Estimates, from a fitted model

For each compound: ML-estimated Debye temperature [kelvins]; ML-estimated bulk modulus K [GPa]; ML-estimated formation enthalpy [eV/atom]; ML-estimated average atomic volume [Å³]; ML-estimated thermal conductivity [W/(m K)]
Cu₀.₈Ag₀.₂Zn₂InS₄: 297, 69, -0.80, 20.7, 3.06
PtBaTe: 179, 61, -1.24, 29.4, 1.12
Nb0.33B2.67: 892, 226, -0.21, 7.96, 40.4
LaMnCuSb3: 226, 61, -0.61, 23.9, 9.7
Nb₄LaCo: 245, 128, -0.02, 19.29, 9.4
TaInTe₂: 145, 39.3, -0.42, 27.1, 5.4
Cu₂.₉₈Ag₀.₀₂SbSe₄: 237, 62, -0.22, 22.6, 2.64
C₂Os: 605, 379, 0.23, 9.44, 73
ZnTiNi₁.₈₈Pt₀.₁₂Sb₂: 325, 106, -0.53, 17.45, 3.29
Nb₂V₃.₆₉Si₀.₃₁: 367, 192, -0.16, 15.14, 10.9
BaTi2Al9: 459, 75, -0.35, 18.89, 15.7
tetragonal EuFeNi₃ (I4mm): 290, 106, -0.17, 14.80, 16.7
MnPt₀.₈₅H₀.₁₅: 306, 161, -0.46, 13.98, 24.0
Ti₇Fe₆: 520, 178, -0.22, 13.40, 49.6
NbMo2PdC2: 439, 260, -0.31, 12.34, 13.1
MgIn₃SbPd₂: 232, 75, -0.47, 21.2, 27.1
Ce₂Pd₃Ag₉P₇: 218, 90, -0.44, 17.74, 5.5
ErB2RhAl4: 480, 130, -0.59, 14.39, 23.1
TbCuP₂: 326, 106, -0.97, 17.12, 23.4
Ta₂V₀.₅₉Si₃.₄₁: 489, 197, -0.48, 14.55, 12.8
Mg₃Cu₂Al₁₈: 430, 73, -0.08, 17.22, 57
Ba2Cu0.99Mg0.01O3: 333, 95, -2.26, 17.14, 1.82
TiRhSn: 304, 133, -0.67, 18.69, 4.44
Mg₁₇Co₁₂: 378, 72, -0.03, 16.58, 18.1